These calculated values have been blurred a little, so none is exact.

For reference, the approximate DFT-HSE06 E_bind (> 0 is attractive) for neutral pair from neutral constituents for the C_Si–P_Si pair in 4H-SiC (P63mc) is 0.01 eV.
We report the approximate DFT-HSE06 E_bind (> 0 is attractive) for neutral pair from neutral constituents for the C_Al–H_i pair in α-Al2O3 as about 5.5 eV.
For a system consisting of the O_N–Si_Ga pair in hexagonal GaN, the approximate DFT-HSE06 E_bind (> 0 is attractive) for neutral pair from neutral constituents is about -0.71 eV.
Checked the approximate DFT-HSE06 E_bind (> 0 is attractive) for neutral pair from neutral constituents for the C_O–Sr_Zr pair in monoclinic ZrO2 (P21/c) (remark: the host may rearrange around Sr_Zr(0)) and got 4.71 eV.
The E_bind (> 0 is attractive) for neutral pair from neutral constituents for the N_O–Ta_Hf pair in o-HfO2 (Pca21), according to approximate DFT-HSE06, is about 3.86 eV.
